# Learned estimates of DFT results for possibly hypothetical materials (not simulated directly)

We ran ML-r2SCAN on glassy Sr0.91Nb0.09Ox (remark: a learned potential made the glass) and found that its ε_s is 14.